Estimates for ideal, clean interfaces

At the ML-estimated r²SCAN+rVV10 level, V₃B₂(201) (P4/mbm) grown on HoTl(100) (Pm3̄m) shows a work of separation of 3.37 J/m2.
According to ML-estimated r²SCAN+rVV10, Li(110) on TiSi2(001) (C54 structure) (remark: this method has passed no lab check, and failed one on pairs that react) has a work of separation of 1.73 J/m2.
At the ML-estimated r²SCAN+rVV10 level, NbAs₂(101̄) (C2/m) grown on LiGa(100) (Fd3̄m) shows a work of separation of 1.54 J/m2.
According to ML-estimated r²SCAN+rVV10, AuSn(101̄1) (P6₃/mmc) grown on BaS(100) (Fm3̄m) (remark: this method failed a lab check: work of separation) has a work of separation of 0.75 J/m2.
According to ML-estimated r²SCAN+rVV10, BaMoO₄(001) (I4₁/a) grown on Ca₂SnO₄(010) (Pbam) has a work of separation of 0.85 J/m2.
At the ML-estimated r²SCAN+rVV10 level, P63/mmc Ti2GaN(10-10) on P63/mmc MoSe2(0001) (remark: this method failed a lab check: work of separation) shows a work of separation of 0.55 J/m2.
According to ML-estimated r²SCAN+rVV10, R-3c AlF3(01-12) on Pca21 HfO2(110) has a work of separation of 1.15 J/m2.
At the ML-estimated r²SCAN+rVV10 level, ZrO₂(110) (Fm3̄m) grown on GeTe(110) (Fm3̄m) shows a work of separation of 0.83 J/m2.
At the ML-estimated r²SCAN+rVV10 level, ZrB₂(0001) (P6/mmm) grown on Ti₃AlC₂(0001) (P6₃/mmc) shows a work of separation of 8.59 J/m2.
At the ML-estimated r²SCAN+rVV10 level, Pm-3m ScAl3(110) on P63/mmc PtSn(10-11) shows a work of separation of 3.01 J/m2.
According to ML-estimated r²SCAN+rVV10, Cu₂ZnGeTe₄(001) (I4̄) grown on BaO(100) (Fm3̄m) has a work of separation of 0.99 J/m2.
At the ML-estimated r²SCAN+rVV10 level, BaF₂(110) (Fm3̄m) grown on GaP(110) (F4̄3m) shows a work of separation of 0.26 J/m2.
At the ML-estimated r²SCAN+rVV10 level, P4/mbm Nb3B2(100) on P4/mmm PdHg(101) shows a work of separation of 2.93 J/m2.
According to ML-estimated r²SCAN+rVV10, Ru(0001) (P6₃/mmc) grown on Si₃Ge(110) (P4̄m2) [diamond structure (100)] (remark: this method failed a lab check: work of separation) has a work of separation of 3.65 J/m2.
According to ML-estimated r²SCAN+rVV10, Nb₃Ge(111) (Pm3̄n) grown on BaGeF₆(112̄0) (R3̄m) (remark: this method failed a lab check: work of separation) has a work of separation of 0.84 J/m2.
At the ML-estimated r²SCAN+rVV10 level, Fm-3m CeO2(111) on I4/mcm TlInSe2(211) shows a work of separation of 0.52 J/m2.
According to ML-estimated r²SCAN+rVV10, NdS₂(100) (P2₁/c) grown on AlSb(100) (F4̄3m) has a work of separation of 0.68 J/m2.
At the ML-estimated r²SCAN+rVV10 level, Fe(110) (Im3̄m) grown on YSi₂(112̄0) (P6/mmm) shows a work of separation of 3.14 J/m2.
According to ML-estimated r²SCAN+rVV10, MgSe(100) (Fm3̄m) grown on Mg₃NF₃(100) (Pm3̄m) has a work of separation of 0.5 J/m2.
At the ML-estimated r²SCAN+rVV10 level, TiSi₂(111) (Fddd) grown on LaGa₂(0001) (P6/mmm) shows a work of separation of 2.6 J/m2.
At the ML-estimated r²SCAN+rVV10 level, I4122 CdAs2(100) on P42/mmc PtS(112) shows a work of separation of 1.68 J/m2.
At the ML-estimated r²SCAN+rVV10 level, the V-terminated VB₂(0001)–Pb(001) interface (remark: this method has passed no lab check, and failed one on pairs that react) shows a work of separation of 2.7 J/m2.
At the ML-estimated r²SCAN+rVV10 level, InS(010) (Pnnm) grown on GaN(110) (F4̄3m) shows a work of separation of 1.83 J/m2.
At the ML-estimated r²SCAN+rVV10 level, Y₆WO₁₂(101̄1) (R3̄) grown on CuCl(110) (F4̄3m) shows a work of separation of 0.76 J/m2.
At the ML-estimated r²SCAN+rVV10 level, Fd-3m Ge(100) on Fm-3m K2O(111) shows a work of separation of 0.52 J/m2.
At the ML-estimated r²SCAN+rVV10 level, NbSe₂(0001) (P6₃/mmc) grown on TaIr₃(111) (Pm3̄m) shows a work of separation of 1.88 J/m2.
According to ML-estimated r²SCAN+rVV10, CaIn₂P₂(0001) (P6₃/mmc) grown on SrBr₂(100) (P4/n) has a work of separation of 0.76 J/m2.
At the ML-estimated r²SCAN+rVV10 level, Ti₂N(111) (P4₂/mnm) grown on CoPt(001) (P4/mmm) shows a work of separation of 4.82 J/m2.
According to ML-estimated r²SCAN+rVV10, P21/m TaSe3(001) on Imm2 Cu2GeTe3(010) has a work of separation of 0.32 J/m2.
At the ML-estimated r²SCAN+rVV10 level, Ta₅Ge₃(110) (I4/mcm) grown on Al(100) (Fm3̄m) shows a work of separation of 3.39 J/m2.
According to ML-estimated r²SCAN+rVV10, Immm CsS(011) on R3m RbIO3(11-20) has a work of separation of 0.28 J/m2.
According to ML-estimated r²SCAN+rVV10, NdHg(111) (Pm3̄m) grown on BP(111)A (F4̄3m) (remark: this method failed a lab check: work of separation) has a work of separation of 2.6 J/m2.